non-crystalline Ge₃₀S₃₃Si₂₆Te₁₁ by ML-HSE06 (remark: a learned potential made the glass) => predicted gap without tail states 1.89 eV
AlAsP (P content 56.25%)–CdMgS (Cd content 12.5%) heterointerface grown on In₀.₃₁₂₅Ga₀.₆₈₇₅P(001) by ML-HSE06 + SOC (remark: this method failed a lab check) => valence band offset Ev(first layer) − Ev(second layer) 1.77 eV
ScPtGa (space group Pnma), (101) surface by ML-RPBE => C adsorption energy (RPBE) 2.52 eV
Ta2N (space group Cmcm), (001) surface by ML-r2SCAN => vacuum work function 4.07 eV
amorphous SiO₂/HfO₂ gate stack with 75% Zr–25% Pm oxide dipole layer by ML-r2SCAN (remark: a learned potential made the glass; this method failed a lab check; the HfO2 is largely crystalline) => Vth change -0.211 V
non-crystalline Al₀.₅₆Si₀.₃₈Li₀.₀₆O₁.₆₃ by ML-r²SCAN+rVV10 (remark: a learned potential made the glass) => modulus of elasticity in tension 102 GPa
Mg2SiO4 (space group Fd-3m), I on O's site, in the growth that favours it most by ML-r²SCAN with HSE06 band edges (remark: further charges may be stable) => formation energy ΔEf with the Fermi level at the center of the bandgap 5.38 eV
Ca2Pt2Si3 (space group Cmcm) by ML-r2SCAN => plasma energy 3.12 eV
bilayer CdPb2O2Br2 by ML-r²SCAN+rVV10 (remark: this method failed a lab check) => work of adhesion (Wad) 0.312 J/m²
BaPb2MgCl8 (space group P2/m) by ML-r²SCAN+U+rVV10 => effective mass (holes) 1.55 m0
Dy2Ni3BiB9O21 (space group Pm) by ML-r²SCAN+U => bulk elastic modulus 172 GPa
PdSi/ZnO(0001) interface by ML-r2SCAN => γ_int -0.50 J/m²
ZrTi2SiWAu (space group P3m1) by ML-r2SCAN => G 75 GPa
ordered MgTe₀.₈S₀.₂ (space group #44) by ML-r²SCAN+rVV10 => G 14.3 GPa
R-3m RbSmS2(10-14) on I41/a AgTcO4(112) by ML-r²SCAN+rVV10 (remark: this method failed a lab check) => ideal work of separation (W_sep) 0.76 J/m²
PrAlF₆ (space group #166) by ML-r2SCAN => electron band mass 4.1 m0
Pmn2₁ Cu₂MgSiS₄(010) grown on Fm3̄m Cu(100) by ML-r²SCAN+rVV10 (remark: this method failed a lab check) => ideal work of separation (W_sep) 1.27 J/m²
YS/InAs(110) interface by ML-r²SCAN with HSE06 band edges (remark: this method failed a lab check) => barrier height ΦBn -0.42 eV
Sr₂Ti₇O₁₆ (space group #148) by ML-r2SCAN => effective mass (holes) 3.11 m0
Ag₂BeGeTe₄ (space group #82), point defect Vac_{Ge} by ML-r²SCAN with HSE06 band edges (remark: further charges may be stable) => transition level ε(0/-) measured from the VBM 0.65 eV
Zn₄O₂NF (space group #7) by ML-r2SCAN => bulk elastic modulus 114 GPa
Pnma SrSnO₃(001) grown on P6₃/mmc MoS₂(0001) by ML-r²SCAN+rVV10 (remark: this method failed a lab check) => ideal work of separation (W_sep) 0.41 J/m²
BaLaPdAu (space group F-43m) by ML-r2SCAN => G 16.4 GPa
Y₂O₃(0001) slab (space group #166) by ML-r²SCAN+rVV10 => ionization potential 6.99 eV
Ti₂Co(101̄0) slab (space group #164) by ML-r2SCAN => fluorine adsorption energy calculated with the r²SCAN functional -2.88 eV
P6/mmm HfB₂(101̄1) contact on Cmce BaB₂Se₆(001) by ML-r²SCAN+rVV10 with HSE06 band edges (remark: this method failed a lab check) => barrier height ΦBn 1.27 eV
Rb3CrSe4 (space group Pnma), (111) surface by ML-r²SCAN+rVV10 => vacuum work function 3.67 eV
SrMg₂O₃ (space group #164), Vac_{O} migration, ion charge: -2, path: the easiest by ML-r²SCAN on a learned potential's paths => activation barrier for hopping 1.03 eV
ScNi₂/diamond(100) interface by ML-r²SCAN with HSE06 band edges (remark: this method failed a lab check) => barrier height ΦBn 4.03 eV
Ho₀.₈Mg₀.₂O₁.₄ on monolayer MoSe₂ by ML-r²SCAN with hybrid band edges (remark: a learned potential made the glass; this method failed a lab check; 4f levels left out) => conduction band offset (insulator relative to the semiconductor) 2.89 eV
BiCl₃(112) slab (space group #12) by ML-r²SCAN+rVV10 => E_surf 0.15 J/m²
CsBrF6 (space group R-3m) by ML-r2SCAN => ΔHf -1.58 eV atom⁻¹